All results below come from a machine-learned surrogate that estimates what the named method would give; none is a calculation or measurement. Some random noise has been added.

The ML-estimated r2SCAN functional places the interfacial segregation energy (energy at the preferred interface site, taking the semiconductor interior as zero) for the H_i defect at the plane of contact between La and Ge(111) (remark: an idealized interface) at about -2.11 eV.
For the interfacial segregation energy (energy at the preferred interface site, taking the semiconductor interior as zero) of the Au3Cu (relaxed from COD 1510492)/Si(001) heterointerface hosting an interstitial Cr atom (remark: an idealized interface), ML-estimated r2SCAN yields about -0.9 eV.
Question: For the ZrMo2/Ge(111) interface with the Al interstitial (remark: an idealized interface), what is the best-site segregation energy in ML-estimated r2SCAN? Answer: about -2.42 eV.
The entry for Ni3Ge (Cu3Au type) on Ge(110) with Sn substituting for Ge at the interface (remark: an idealized interface) records the ML-estimated r2SCAN segregation energy (dopant energy at the best interface site minus that inside the semiconductor) as -0.48 eV.
Turning to an interstitial Ag atom at the junction of Hf2Pd (relaxed from COD 1522586) and Si(001) (remark: an idealized interface), the ML-estimated r2SCAN segregation energy (energy change on moving the dopant from inside the semiconductor to its most stable interface site) amounts to -2.4 eV.
